Estimated by a model fitted to DFT

F-43m CdTe(110) on Pnma PbCl2(100) | estimated r²SCAN+rVV10 | work of separation W_sep: 0.25 J m⁻²
CoAl(110) on Li-ended LiAlO2(101) (γ-LiAlO2 structure) | estimated r²SCAN+rVV10 (remark: this method failed a lab check: a work of adhesion's change between two substrates) | work of separation W_sep: 0.87 J m⁻²
CsCl-type HoMg (100) with a body-centered cubic Ta (100) overlayer | estimated r²SCAN+rVV10 | work of separation W_sep: 2.88 J m⁻²
orthorhombic WP2 (010) with an orthorhombic AuSn4 (010) overlayer | estimated r²SCAN+rVV10 | work of separation W_sep: 0.9 J m⁻²
hexagonal NbN (10-10) with a hexagonal MoC (11-20) overlayer | estimated r²SCAN+rVV10 | work of separation W_sep: 3 J m⁻²
B1 LiH (100) with a B2 NdCd (110) overlayer | estimated r²SCAN+rVV10 (remark: this method failed a lab check: work of separation) | work of separation W_sep: 0.76 J m⁻²
Fd-3m YNi2(111) on R-3m LiPb(10-11) | estimated r²SCAN+rVV10 | work of separation W_sep: 2.08 J m⁻²
Fdd2 Y3Ge5(001) on Pm-3m TmMg(110) | estimated r²SCAN+rVV10 | work of separation W_sep: 2.33 J m⁻²
P-6m2 ZrTe(10-11) on Pm-3m YPt3(111) | estimated r²SCAN+rVV10 | work of separation W_sep: 3.28 J m⁻²
Li (110) in contact with MoB (112) | estimated r²SCAN+rVV10 (remark: this method has passed no lab check, and failed one on pairs that react) | work of separation W_sep: 2.39 J m⁻²
Fm-3m Pd(100) on Cmc21 BaMgF4(010) | estimated r²SCAN+rVV10 (remark: this method failed a lab check: work of separation) | work of separation W_sep: 0.54 J m⁻²
Fm-3m BaSe(100) on Pmn21 AgCd2GaS4(100) | estimated r²SCAN+rVV10 | work of separation W_sep: 0.92 J m⁻²
L12 ScRh3 (110) with a 413 MAX phase AlTi4N3 (0001) overlayer | estimated r²SCAN+rVV10 | work of separation W_sep: 5.22 J m⁻²
CuZn (110) in contact with La-terminated La2SiO5 (010) | estimated r²SCAN+rVV10 (remark: this method failed a lab check: a work of adhesion's change between two substrates) | work of separation W_sep: 0.88 J m⁻²
I4/m Nb4N5(001) on P213 RhSi(100) | estimated r²SCAN+rVV10 | work of separation W_sep: 2.07 J m⁻²
4H SiC (11-20) with a pyroxene-type BiGaO3 (010) overlayer | estimated r²SCAN+rVV10 | work of separation W_sep: 0.69 J m⁻²